Crystal & Symmetry & Method & Valence spin splitting coefficient α [eV Å] \\
\hline
C8H26O4Pt2 & P-1 & ML-r2SCAN+SOC & 0.0000 \\
titanium(IV) oxysulfate (TiO(SO4)) & Pnma & ML-r2SCAN+SOC & 0.0000 \\
B4P9H15N2O9 & C2/c & ML-r2SCAN+SOC & 0.0000 \\
AuSr2P & R3m & ML-r2SCAN+SOC & 0.2447 \\
Pd2FrO3 & R-3m & ML-r2SCAN+SOC & 0.0000 \\
SrC2 & R-3m & ML-r2SCAN+SOC & 0.0000 \\
KSrAuN4 & P21/m & ML-r2SCAN+SOC & 0.0000 \\
MgNa2Cl4 & I4/mmm & ML-r2SCAN+SOC & 0.0000 \\
Ba2Ge & Pnma & ML-r2SCAN+SOC & 0.0000 \\
CrLaF6 & Fm-3m & ML-r2SCAN+SOC & 0.0000 \\
InAl4As5 & C2221 & ML-r2SCAN+SOC & 0.0779 \\
NaCu2AuS2 & C2/m & ML-r2SCAN+SOC & 0.0000 \\
C13H11NO & P-1 & ML-r2SCAN+SOC & 0.0000 \\
HfYBaI4Br6 & P-1 & ML-r2SCAN+SOC & 0.0000 \\
K2Ge4O9 & I41/a & ML-r2SCAN+SOC & 0.0000 \\
Bi2Ca3Ba3N2 & P63/mmc & ML-r2SCAN+SOC & 0.0000 \\
ZnK2Br2F2 & I4/mmm & ML-r2SCAN+SOC & 0.0000 \\
BiCdI & R-3c & ML-r2SCAN+SOC & 0.0000 \\
Na2NbSb4PO16 & C2/c & ML-r2SCAN+SOC & 0.0000 \\
CdBa2SbN & P21/m & ML-r2SCAN+SOC & 0.0000 \\
NaTlB2H8 & R-3m & ML-r2SCAN+SOC & 0.0000 \\
ordered Rb1.5K1.5P & P3m1 & ML-r2SCAN+SOC & 0.0814 \\
HgZnO2 & Pnma & ML-r2SCAN+SOC & 0.0000 \\
AlGaI3Cl & P1 & ML-r2SCAN+SOC & 0.1827 \\
C16H14N2S4 & P-1 & ML-r2SCAN+SOC & 0.0000 \\
C12H6O2Se2 & P21/c & ML-r2SCAN+SOC & 0.0000 \\
C20H15NO & P-1 & ML-r2SCAN+SOC & 0.0000 \\
VSr2N3 & Cmcm & ML-r2SCAN+SOC & 0.0000 \\
AuGaRb2Br8 & C2/m & ML-r2SCAN+SOC & 0.0000 \\
NaBrCl2 & R-3m & ML-r2SCAN+SOC & 0.0000 \\
K3RbCs4Br8 & R-3m & ML-r2SCAN+SOC & 0.0000 \\
Cd2V3GeO11 & P1 & ML-r2SCAN+SOC & 0.0597 \\